Surrogate-model predictions

Within ML-predicted r2SCAN+rVV10, hexagonal Pt₂B(0001) on a hexagonal tungsten diboride (0001) substrate is found to have a work of separation of 5.92 J m⁻².
rutile iridium oxide (110) on a cubic potassium magnesium fluoride (100) substrate was studied in ML-predicted r2SCAN+rVV10 (remark: this method failed a lab check: work of separation), where its work of separation equals 1.25 J m⁻².
tetragonal zinc fluoride (100) on an antiperovskite Na₃OCl(100) substrate was studied in ML-predicted r2SCAN+rVV10, where its work of separation equals 1.38 J m⁻².
Within ML-predicted r2SCAN+rVV10, L12 trinickel silicide (111) on a cubic iron(100) substrate is found to have a work of separation of 4.21 J m⁻².